Estimates, from a fitted model

Columns: ML-estimated refractive index; ML-estimated fundamental band gap [electronvolts]
CdWF6, 1.50 2.59
Ag3SBr0.7I0.3, 2.57 1.04
H4IN (Pm-3m), 1.78 4.43
Pb0.552Cd0.2321Ca0.041Sr0.175F2, 1.67 5.55
GeHo2O4, 2.04 3.73
BeSb (beryllium antimonide), 4.35 0.67
Y2OsO5 (yttrium osmium oxide), 2.40 0.56
Ca2PtO4 (calcium platinum oxide), 2.17 2.12
Mn0.882Co0.098Fe0.01Sn0.97Sc0.04B2O6, 1.84 3.23
Ni0.8Cu0.2I2 (nickel copper iodide), 2.66 1.47
AgBaTeF, 2.42 2.45
CuLiF3 (copper lithium fluoride), 1.54 3.69
Fe2Sr3Ge3O12, 1.89 2.55
Zr(SeO4)2, 1.85 4.59
TbYO3 (terbium yttrium oxide) (Pnma, orthorhombic), 2.01 5.59
Tl2Fe2Se3O12, 1.99 2.39
Ru0.75Ir0.25O2 (ruthenium iridium oxide), 0.930 0.48
Zr2N2O, 2.72 2.89
Li2CaC2O6 (R-3, rhombohedral), 1.61 6.92
AlBi3S6 (aluminum bismuth sulfide), 3.45 1.30
NaTbP2H4CO7, 1.62 6.62
RbTeVO5, 1.94 2.71
ZnCaSiO4, 1.68 5.82